Estimated by a model fitted to DFT

When the 1NN complex of a single Sr atom replacing Hf with Ca on the Hf sublattice in HfO2 (space group Pca21) is calculated with estimated HSE06, the binding energy for Ca_Hf(-2) + Sr_Hf(-2) → Ca_Hf–Sr_Hf(-4) is -0.6 eV.